A fitted model's guesses

| Crystal | Space group | System | Theory | Result |
|---|---|---|---|---|
| Cd<sub>5</sub>Al<sub>2</sub>S<sub>8</sub> | P2 | at a temperature of 300 K | ML-r2SCAN meta-GGA | lattice thermal conductivity (k<sub>L</sub>) 3.6 W/(m·K) |
| Rh7Zn | Fm-3m | - | ML-DFT (PBEsol) | magnetization M 0.00 μ_B/atom |
| MnCoSi4 | I4/m | - | ML-r2SCAN meta-GGA | magnetization M 0.00 μ_B/atom |
| Rh<sub>2</sub>VSi(110) surface | Fm-3m | - | ML-r2SCAN meta-GGA | azimuthally averaged tensile surface stress 3.8 N/m |